Calculated results with some random noise added

| crystal | case | functional | remark | result |
|---|---|---|---|---|
| Hf0.5Zr0.5O2 in hafnia's polar orthorhombic form, with Hf and Zr in alternate (001) planes | complex of Ga on the Hf site and substitutional La on the Zr sublattice | approximate HSE06 | some electrons of Ga_Hf–La_Zr(-4) may be the host's own; the host may rearrange around Ga_Hf–La_Zr(-4) | transition level for -2/-4 relative to the VBM 5.33 eV |
| monoclinic HfO2 | complex of a Sr atom occupying a Hf site and a Cu_i interstitial | approximate HSE06 | - | ε(+2/+1) above the valence band maximum 0.42 eV |
| monoclinic ZrO2 | Al on Zr's site next to Ga on Zr's site | approximate HSE06 | the host may rearrange around Al_Zr–Ga_Zr(+2); the host may rearrange around Al_Zr–Ga_Zr(+1) | ε(+2/+1) referenced to the valence band edge 0.5 eV |
| 4H-SiC | complex of the Si_C substitutional defect and one Mg atom in place of a host Si atom at nearest-neighbour separation | approximate HSE06 | - | ε(+3/0) − E_V 0.71 eV |